# A fitted model's guesses for real and hypothetical materials (not simulated directly)

* ZrSnGe (space group Cmcm): ML-DFT-r2SCAN E_coh 4.77 eV per atom
* NbPdNiAs (space group Pnma): ML-r2SCAN+rVV10 E_coh 5.25 eV per atom
* TlSbS4 (space group Imma): ML-DFT-r2SCAN E_coh 2.83 eV per atom
* Hf4Ti2Si2GeIr3 (space group I-4m2): ML-DFT-r2SCAN E_coh 6.77 eV per atom